These calculated values have been blurred a little, so none is exact.

For the conduction band offset of the film with respect to the substrate for P-4m2 InGaAs2(112) [zincblende (110)] on top of Ia-3 Y2O3(110), the approximate r²SCAN+rVV10 with HSE06 band edges value is -2.5 eV.
For Mg substituting for Al or Ga at the AlAs/GaAs(001) interface (at a coverage of 1.56 × 10¹⁴ atoms cm⁻²), the energy to transfer the dopant from the GaAs interior to the interface at the approximate DFT (r2SCAN) level of theory is 0.02 eV.
Note that the approximate DFT (r2SCAN) highest transition-state energy among solute hops for Zn-vacancy-assisted migration of Zn-site Na in zinc blende ZnS (q=-3) (remark: The guest and the vacancy have formal charges of one sign, so they may repel, and be kept together only by the definition; In r2SCAN a form with the empty site further from the guest, or the host further rearranged, lies up to 0.3 eV below the lowest compact form; The r2SCAN search in 216 sites also met a path whose top is at only about 0.9 eV) is 0.12 eV.
The approximate hybrid DFT (HSE06) data give the E_b (energy released on pairing) for neutral defects for N_O–N_O in Cu2O (red copper oxide) (Pn-3m) as about 0.0 eV.
The approximate DFT (r2SCAN) prediction for the substitutional impurity energy in the fifth atomic plane of silicon, referenced to the principal interfacial site of Al in place of Ge or Si at the interface of Si0.75Ge0.25 on Si(110) (1.19×10¹⁴ per cm²) (remark: the alloy is an ordered stand-in) is 0.1 eV.
Result for Mg_In–H_i in InP (indium monophosphide), approximate hybrid DFT (HSE06) level, E_b (energy released on pairing) for neutral defects: about 2.32 eV.
Modelling SrFI on HfSe2 (remark: this method failed a lab check: barrier for holes) with approximate r²SCAN+rVV10 with HSE06 band edges, one finds that the valence band offset of the bottom layer with respect to the top layer is about 0.97 eV.
